Rough figures, taken from calculations and perturbed at random

* 4H-SiC (P63mc), Al on Si's site next to B on C's site: approximate HSE06 pair binding energy (positive = bound) for (Al_Si-B_C)^{-1} formed from Al_Si^{-1} + B_C^{0} 0.63 eV
* low quartz (silicon dioxide), pair made of a substitutional C impurity at the O site and a substitutional Ga impurity at the Si site: approximate HSE06 (remark: C_O–Ga_Si(+3) can rearrange into a lower defect; C_O–Ga_Si(+3) may not be converged; C_O–Ga_Si can rearrange into a lower defect; the host may rearrange around C_O–Ga_Si(+3)) pair binding energy (positive = bound) for (C_O-Ga_Si)^{+3} formed from C_O^{+2} + Ga_Si^{+1} 6.47 eV
* alpha-Al2O3 (R-3c), interstitial O next to interstitial O: approximate HSE06 pair binding energy (positive = bound) for neutral pair from neutral constituents -0.06 eV